Predictions of a model fitted to DFT for known or invented materials (not calculations)

Task: estimate the ML-r2SCAN+rVV10 result for AgGa₅Se₈ [Cm, #8].
Answer: bulk modulus B 42.1 GPa

Q: What does ML-r2SCAN give for Th₃SbN₃ [R3m, #160]?
A: The shear modulus μ is 50 GPa.

Q: What does ML-r2SCAN give for Sc₅Pb₃Sb(112̄0) [P6₃/mcm, #193]?
A: The vacuum work function is 4.06 eV.

Q: What does ML-r2SCAN+rVV10 with HSE06 band edges give for GaAs(110) grown on La₂O₂Se(011̄1)?
A: The valence-band edge of GaAs above that of La₂O₂Se is 1.13 eV.

Task: estimate the ML-r2SCAN result for the amorphous Al₂O₃/crystalline Ti₃HfN₄ interface (remark: a learned potential made the glass; this method failed a lab check).
Answer: effective work function 3.27 eV

Q: What does ML-HSE06 give for AgGa₂AsTe₂(116) [I4̄m2, #119] (from the bulk band edges)?
A: The VBM depth below vacuum is 5.11 eV.

Task: estimate the ML-r2SCAN+rVV10 result for Sr2GeO4 [Pnma].
Answer: shear modulus μ 34.9 GPa

Q: What does ML-r2SCAN with hybrid band edges give for amorphous Si₀.₉Al₀.₁O₁.₉₅ deposited on Ga₂AsSb (remark: a learned potential made the glass; this method failed a lab check)?
A: The conduction band discontinuity (Si₀.₉Al₀.₁O₁.₉₅ minus Ga₂AsSb) is 4.12 eV.

Q: What does ML-r2SCAN+rVV10 with HSE06 band edges give for the N_S defect in molybdenum sulfoselenide [P3̄m1, #164] (remark: further charges may be stable)?
A: The acceptor ionization energy (0/−1) is 0.22 eV.

Q: What does ML-r2SCAN give for dilute-limit La incorporation in iridium [Fm3̄m, #225]?
A: The ΔH_sol (elemental solute reference) is 1.77 eV.

Task: estimate the ML-r2SCAN result for CsSmSnTe₃(131) [Cmcm, #63] (remark: 4f levels left out).
Answer: VBM depth below vacuum 4.37 eV

Q: What does ML-r2SCAN with HSE06's shift give for amorphous Si67B18Al15 oxynitride with 64% N (remark: a learned potential made the glass; this method failed a lab check)?
A: The estimated Tauc gap is 4.86 eV.

Task: estimate the ML-r2SCAN+rVV10 result for Sr₃Pd₂(101̄1) [R3̄, #148].
Answer: vacuum work function 2.73 eV

Task: estimate the ML-r2SCAN result for Ba₃In₄Ag₃Sn₄ [I4mm, #107].
Answer: enthalpy of formation -0.47 eV atom⁻¹

Q: What does ML-r2SCAN+rVV10 with HSE06 band edges give for the Se_Te defect in tellurium [R3̄, #148] (Δμ at the growth limit of lowest defect ΔH_f) (remark: further charges may be stable)?
A: The defect formation energy E^f for a mid-gap Fermi level is 0.05 eV.

Task: estimate the ML-r2SCAN+rVV10 with HSE06 band edges result for 1L phosphorene on an IrO₂(110) electrode (remark: this method failed a lab check).
Answer: n-type barrier height 0.30 eV

Q: What does ML-r2SCAN give for the (102) surface of NaGa2H7 [P4122]?
A: The VBM depth below vacuum is 6.65 eV.

Q: What does ML-r2SCAN with HSE06's shift give for (CaO)₀.₇₅(Al₂O₃)₀.₂₅ glass (remark: a learned potential made the glass; this method failed a lab check)?
A: The estimated Tauc gap is 5.05 eV.

Q: What does ML-r2SCAN give for Zn2Ga3Ni3Pd2Pt5 [Immm]?
A: The plasma energy ħω_p is 4.09 eV.

Task: estimate the ML-r2SCAN+rVV10 with HSE06 band edges result for ZnSe(110) grown on AlN(101̄0).
Answer: valence-band edge of ZnSe above that of AlN 1.38 eV

Q: What does ML-r2SCAN give for a dilute Ta solute in Al [Fm-3m]?
A: The ΔH_sol (elemental solute reference) is -0.74 eV.

Q: What does ML-r2SCAN+rVV10 give for monolayer SnS2 on TaSe2?
A: The rigid work of separation is 0.24 J/m^2.

Task: estimate the ML-r2SCAN+rVV10 result for NaAgCa₂Br₆ [R3, #146].
Answer: effective hole mass 5.9 m₀

Task: estimate the ML-r2SCAN with hybrid band edges result for amorphous Al₀.₅Zr₀.₅O₁.₂₇N₀.₃₂ deposited on GaN (remark: a learned potential made the glass; this method failed a lab check).
Answer: conduction band discontinuity (Al₀.₅Zr₀.₅O₁.₂₇N₀.₃₂ minus GaN) 1.37 eV